| Compound | Space group | Theory | Room-temperature resistivity [micro-ohm cm] |
|---|---|---|---|
| DyMgAl | I4/mmm | ML-r²SCAN | 31 |
| ZrV5B8 | P-4m2 | ML-r²SCAN | 19 |
| RuAl2 | P3 | ML-r²SCAN | 61 |
| SrPdZn | P213 | ML-r²SCAN | 18 |
| TlEr6S8 | Fm-3m | ML-r²SCAN | 37 |
| DyCu2Si2 | I4/mmm | ML-r²SCAN | 10 |
| SrZn2 | Imma | ML-r²SCAN | 41 |
| La5Sc4InSn7Ge6 | Im-3m | ML-r²SCAN | 66 |
| HfTa2O3 | R-3 | ML-r²SCAN | 57 |
| Np3Nb2Zn4Ga9 | P-1 | ML-r²SCAN | 77 |
| YCaCu4 | R-3m | ML-r²SCAN | 20 |
| MgPd6P | R-3 | ML-PBEsol + SOC | 17 |
| Y3HoCo4Ge8 | Immm | ML-r²SCAN | 67 |
| Sc3As2S | P63/mmc | ML-PBEsol + SOC | 20 |
| YCo4Al | Cmmm | ML-r²SCAN | 22 |
| Ca3MgBe2B2C2 | Pmmm | ML-r²SCAN | 19 |